According to ML-r2SCAN with HSE06 band edges, the scandium self-interstitial in orthorhombic Bi3ScO6 (Cmc2_1) (under the most favorable growth conditions for the defect) (remark: further charges may be stable) has a midgap formation energy of 2.65 eV.

According to ML-r2SCAN with HSE06 band edges, neodymium replacing vanadium in triclinic Sr2BiV3O11 (P-1) (under the most favorable growth conditions for the defect) (remark: further charges may be stable) has a midgap formation energy of 3.11 eV.

At the ML-r2SCAN with HSE06 band edges level, an interstitial potassium atom in hexagonal barium monoxide (BaO) (P6_3/mmc) (under the most favorable growth conditions for the defect) (remark: further charges may be stable) shows a midgap formation energy of 2.66 eV.

At the ML-r2SCAN with HSE06 band edges level, germanium replacing silicon in tetragonal MgAl2SiN4 (I-42m) (under the most favorable growth conditions for the defect) (remark: further charges may be stable) shows a midgap formation energy of 0.35 eV.

According to ML-r2SCAN+rVV10 with HSE06 band edges, nitrogen replacing selenium in orthorhombic HgCd2Te2Se (Cmc2_1) (under the most favorable growth conditions for the defect) (remark: further charges may be stable) has a midgap formation energy of 3.54 eV.

According to ML-r2SCAN with HSE06 band edges, a magnesium vacancy defect in hexagonal Sr3MgSb2O9 (P6_3/mmc) (under the most favorable growth conditions for the defect) (remark: further charges may be stable) has a midgap formation energy of 1.59 eV.

According to ML-r2SCAN with HSE06 band edges, interstitial Nb in LiNb2O5 (P21/c) (in the growth that favours it most) (remark: further charges may be stable) has a midgap formation energy of 2.90 eV.

According to ML-r2SCAN with HSE06 band edges, aluminum replacing silicon in tetragonal BeZnSi2P4 (I-4) (under the most favorable growth conditions for the defect) (remark: further charges may be stable) has a midgap formation energy of 0.24 eV.

According to an ML model of the study of a defect (r2SCAN, against HSE06's band edges), an interstitial hydrogen atom in monoclinic Al2SiC2S (C2/m) (remark: further charges may be stable) has a defect formation energy at mid-gap under the most favorable growth conditions of 1.10 eV.

According to an ML model of the study of a defect (r2SCAN, against HSE06's band edges, with one trapped carrier's self-interaction removed), arsenic replacing tellurium in triclinic BiAl3Te6 (P-1) (remark: further charges may be stable) has a defect formation energy at mid-gap under the most favorable growth conditions of 0.54 eV.

At the ML model of the study of a defect (r2SCAN+rVV10, against HSE06's band edges) level, lithium replacing magnesium in tetragonal MgSiSb2 (I-42d) (remark: further charges may be stable) shows a defect formation energy at mid-gap under the most favorable growth conditions of 0.36 eV.

According to ML-r2SCAN with HSE06 band edges, nitrogen replacing oxygen in orthorhombic BaSr2O3 (Immm) (under the most favorable growth conditions for the defect) (remark: further charges may be stable) has a midgap formation energy of 1.20 eV.

At the ML-r2SCAN+rVV10 with HSE06 band edges level, nitrogen replacing sulfur in rhombohedral Sb2Te2S (R-3m) (under the most favorable growth conditions for the defect) (remark: further charges may be stable) shows a midgap formation energy of 2.65 eV.

According to ML-r2SCAN with HSE06 band edges, a gallium vacancy defect in rhombohedral CaGa2As2 (R-3m) (under the most favorable growth conditions for the defect) (remark: further charges may be stable) has a midgap formation energy of 0.55 eV.

At the ML-r2SCAN with HSE06 band edges level, Cu on Tm's site in RbTmO2 (R-3m) (in the growth that favours it most) (remark: further charges may be stable) shows a midgap formation energy of 1.23 eV.

At the ML-r2SCAN with HSE06 band edges level, nitrogen replacing oxygen in tetragonal SrGeO2 (P4/n) (under the most favorable growth conditions for the defect) (remark: further charges may be stable) shows a midgap formation energy of 1.71 eV.

At the ML-r2SCAN with HSE06 band edges level, germanium replacing arsenic in monoclinic Ti2RhIrAs2 (Pm) (under the most favorable growth conditions for the defect) (remark: further charges may be stable) shows a midgap formation energy of -0.37 eV.

At the ML-r2SCAN with HSE06 band edges level, tin replacing bismuth in orthorhombic BWO (Bi2WO6) (Pca2_1) (under the most favorable growth conditions for the defect) (remark: further charges may be stable) shows a midgap formation energy of 0.98 eV.

At the ML-r2SCAN+rVV10 with HSE06 band edges level, the sulfur self-interstitial in monoclinic CaMg5S6 (C2/m) (under the most favorable growth conditions for the defect) (remark: further charges may be stable) shows a midgap formation energy of 2.00 eV.

At the ML-r2SCAN+rVV10 with HSE06 band edges level, interstitial H in AgVO3·H2O (Pnma) (in the growth that favours it most) (remark: further charges may be stable) shows a midgap formation energy of 0.33 eV.

According to ML-r2SCAN+rVV10 with HSE06 band edges, P on Si's site in Ac2Si2S7 (Pc) (in the growth that favours it most) (remark: further charges may be stable) has a midgap formation energy of 0.61 eV.

According to an ML model of the study of a defect (r2SCAN+rVV10, against HSE06's band edges), a sulfur vacancy defect in rhombohedral CdAl4P4S (R3m) (remark: further charges may be stable) has a defect formation energy at mid-gap under the most favorable growth conditions of 1.09 eV.

At the ML-r2SCAN with HSE06 band edges level, P on Si's site in SiO2 (P3221) (in the growth that favours it most) (remark: further charges may be stable) shows a midgap formation energy of 0.12 eV.

According to ML-r2SCAN+rVV10 with HSE06 band edges, lithium replacing calcium in cubic calcium selenide (CaSe) (Fm-3m) (under the most favorable growth conditions for the defect) (remark: further charges may be stable) has a midgap formation energy of -0.03 eV.

At the ML-r2SCAN with HSE06 band edges level, a titanium vacancy defect in rhombohedral YMg2Ti3S8 (R-3m) (under the most favorable growth conditions for the defect) (remark: further charges may be stable) shows a midgap formation energy of 1.48 eV.

At the ML model of the study of a defect (r2SCAN, against HSE06's band edges, with one trapped carrier's self-interaction removed) level, an interstitial hydrogen atom in monoclinic Mg3Cu2O5 (C2/m) (remark: further charges may be stable) shows a defect formation energy at mid-gap under the most favorable growth conditions of 1.39 eV.

At the ML-r2SCAN with HSE06 band edges level, a strontium vacancy defect in hexagonal Sr4Nb2S9 (P6_3/m) (under the most favorable growth conditions for the defect) (remark: further charges may be stable) shows a midgap formation energy of 1.31 eV.

At the ML-r2SCAN with HSE06 band edges level, Se on P's site in Hg2As3P (P21) (in the growth that favours it most) (remark: further charges may be stable) shows a midgap formation energy of 0.80 eV.

At the ML-r2SCAN with HSE06 band edges level, aluminum replacing germanium in monoclinic Ge5Si11 (Cm) (under the most favorable growth conditions for the defect) (remark: further charges may be stable) shows a midgap formation energy of 0.36 eV.

According to ML-r2SCAN with HSE06 band edges, tin replacing lead in monoclinic NaPbB5O9 (P2_1/c) (under the most favorable growth conditions for the defect) (remark: further charges may be stable) has a midgap formation energy of 0.69 eV.

According to ML-r2SCAN+rVV10 with HSE06 band edges, the selenium self-interstitial in monoclinic SmLaSe3 (P2_1/m) (under the most favorable growth conditions for the defect) (remark: further charges may be stable) has a midgap formation energy of 1.67 eV.

At the ML-r2SCAN with HSE06 band edges level, bromine replacing sulfur in cubic zinc(II) sulfide (ZnS) (F-43m) (under the most favorable growth conditions for the defect) (remark: further charges may be stable) shows a midgap formation energy of 0.26 eV.